Surrogate-model predictions

formula	symmetry	case	functional	migration barrier [eV]
zinc blende gallium phosphide	F-43m	interstitial niobium (Nb(i)) diffusion, +1 charge state	ML-estimated HSE	1.45
monoclinic hafnium oxide	P2_1/c	interstitial palladium (Pd(i)) diffusion, +2 charge state	surrogate r²SCAN	3.71
zinc blende gallium antimonide	F-43m	diffusion of the Ta(Ga)-V(Ga) complex, +2 charge state	ML-r²SCAN	1.89
diamond-cubic silicon	Fd-3m	interstitial titanium (Ti(i)) diffusion, +2 charge state	ML-HSE	1.54
4H-silicon carbide	P6_3mc	diffusion of the Hf(C)-V(C) complex, -2 charge state	surrogate r²SCAN	4.2
bcc molybdenum	Im-3m	diffusion of the P(Mo)-V(Mo) complex	ML-predicted r²SCAN	1.45
WC-type tantalum nitride	P-6m2	diffusion of the Zr(N)-V(N) complex	ML-r²SCAN	4.83
Y3Al5O12	Ia-3d	C migration by the vacancy mechanism, garnet, on O's site, paired with a vacancy of O, charge -2	ML-predicted r²SCAN	3.46
GaAs	F-43m	O migration by the interstitial mechanism, zinc-blende, charge 0	surrogate HSE	2.06
corundum alumina	R-3c	interstitial tungsten (W(i)) diffusion, neutral	ML-predicted HSE	2.62
fluorite-type cobalt disilicide	Fm-3m	diffusion of the La(Co)-V(Co) complex	ML-predicted r²SCAN	3.16
LiTaO3	R3c	In migration by the interstitial mechanism, rhombohedral, charge +1	estimated HSE	1.21
rutile germanium dioxide	P4_2/mnm	interstitial tungsten (W(i)) diffusion, +2 charge state	estimated r²SCAN	1.81
zinc blende aluminum arsenide	F-43m	interstitial tin (Sn(i)) diffusion, neutral	ML-r²SCAN	1
fcc nickel	Fm-3m	diffusion of the I(Ni)-V(Ni) complex	surrogate r²SCAN	1.35
tetragonal zirconia	P4_2/nmc	interstitial titanium (Ti(i)) diffusion, +4 charge state	ML-HSE	2.43